Properties predicted by machine learning for known or invented materials (not first-principles results):

According to ML-r2SCAN with HSE06 band edges, a TiIr contact on F-terminated diamond(111) (remark: this method failed a lab check) has an n-type Schottky barrier height of 0.65 eV. At the ML-r2SCAN+U level, Sn15NbO32 [#115] shows a modulus of elasticity in shear of 88 GPa. According to ML-HSE06, Cs2CrS4 [#62] has an estimated E_gap of 1.97 eV. At the ML-r2SCAN with HSE06 band edges level, PdH on ZnO(0001) (remark: this method failed a lab check) shows an n-type Schottky barrier height of 0.60 eV. At the ML-r2SCAN level, the BaSrGeH6 (01-1) surface [#1] shows a surface energy σ of 0.36 J m⁻². At the ML-r2SCAN with HSE06 band edges level, PdSn3 on AlSb(001) (remark: this method failed a lab check) shows an n-type Schottky barrier height of 0.95 eV. At the ML-r2SCAN level, Rb3Ta(O2)4 [I-42m] shows an electron effective mass m* of 1.73 m0. According to ML-BEEF-vdW, on RPBE's structures, the Co9Se11 (0001) surface [#176] has an energy of adsorption Ead of hydrogen at the BEEF-vdW level of -0.06 eV. At the ML-PBEsol level, TmZn3Ga2Sn10 [#74] shows a bulk modulus B0 of 56 GPa. According to ML-HSE06+SOC, the ZnSSe (Se fraction 0.875)/GaP heterojunction, pseudomorphic on GaAs(001) (remark: this method failed a lab check) has a conduction-band offset (GaP minus ZnS0.125Se0.875) of -0.07 eV. According to ML-r2SCAN+rVV10, Fr2Rb2Al6Zn3S14 [#2] has an estimated E_gap of 3.67 eV. According to ML-HSE06+SOC, the AlAsSb (Sb fraction 0.1875)/AlAsP (P fraction 0.125) heterojunction, pseudomorphic on In0.125Ga0.875As(001) (remark: this method failed a lab check) has a conduction-band offset (AlAs0.875P0.125 minus AlAs0.8125Sb0.1875) of -0.09 eV. According to an ML model of a dielectric-dependent hybrid+SOC, the PbZr0.5Ti0.5O3/BaSnO3 heterojunction, pseudomorphic on Ba0.5Sr0.5TiO3(001) (remark: this method failed a lab check) has a valence-band offset (PbZr0.5Ti0.5O3 minus BaSnO3) of 1.61 eV. According to ML-r2SCAN, Ti8AlPdN7 [#5] has an estimated E_gap of 0.00 eV. According to ML-r2SCAN, the (010) surface of LaMgAg4 [Cmmm] has a surface energy σ of 0.89 J m⁻². According to ML-r2SCAN+rVV10, a neutral magnesium monovacancy in LiMgAs [#216] (at the Mg-rich extreme) has a formation enthalpy of 3.77 eV.